Estimated by a model fitted to DFT

We ran estimated HSE06 hybrid DFT on As migration by the vacancy mechanism in HfO2 [Pca21] (polar orthorhombic, on Hf's site, paired with a vacancy of Hf, charge -3) and found that its migration barrier is 3.11 eV.

We ran ML-HSE06 hybrid DFT on the C_Al–Cd_Al center in theta-aluminum oxide (remark: shallow levels aren't counted) and found that its (-/2-) double acceptor level above the valence band is 5.14 eV.